Ba0.92Fe4Bi0.03Sb12.01's ML-estimated Debye temperature is 310 K.
Nb4NiC4's ML-estimated Debye temperature is 671 K.
HfOSi (P4/nmm)'s ML-estimated Debye temperature is 432 K.